Surrogate-model predictions

Q: What does estimated r2SCAN+rVV10 give for the I4/mcm Ta2B(101)/Pm-3m VRh3(100) interface?
A: The work of interfacial separation is 5.07 J m-2.